* K$_{2}$MgBiN$_{3}$O$_{12}$ (No. 9): ML-r²SCAN Young modulus 34.4 GPa